Surrogate-model predictions

{"formula": "zinc-blende ZnTe", "sg": "F-43m, No. 216", "case": "C diffusing interstitially, 2+ charge state", "xc": "ML-r²SCAN", "migration barrier [eV]": 0.7}
{"formula": "polar orthorhombic HfO2", "sg": "Pca2_1, No. 29", "case": "diffusion of the As_Hf-v_Hf complex, 3- charge state", "xc": "ML-r²SCAN", "migration barrier [eV]": 2.75}
{"formula": "CaF2", "sg": "Fm-3m", "case": "Hf migration by the interstitial mechanism, fluorite-type, charge +2", "xc": "ML-estimated HSE06", "migration barrier [eV]": 2.22}
{"formula": "rhombohedral LiTaO3", "sg": "R3c, No. 161", "case": "S diffusing interstitially, 2+ charge state", "xc": "estimated r²SCAN", "migration barrier [eV]": 1.38}
{"formula": "rock-salt ZrN", "sg": "Fm-3m, No. 225", "case": "diffusion of the Sn_Zr-v_Zr complex", "xc": "ML-r²SCAN", "migration barrier [eV]": 3.64}
{"formula": "bixbyite Y2O3", "sg": "Ia-3, No. 206", "case": "As diffusing interstitially, 1+ charge state", "xc": "ML-estimated r²SCAN", "migration barrier [eV]": 1.11}
{"formula": "ZnSe", "sg": "F-43m", "case": "Hf migration by the vacancy mechanism, zinc-blende, on Zn's site, paired with a vacancy of Zn, charge 0", "xc": "ML-estimated r²SCAN", "migration barrier [eV]": 1.6}
{"formula": "bulk 2H-WSe2", "sg": "P6_3/mmc, No. 194", "case": "S diffusing interstitially, neutral charge state", "xc": "ML-predicted HSE06", "migration barrier [eV]": 1.05}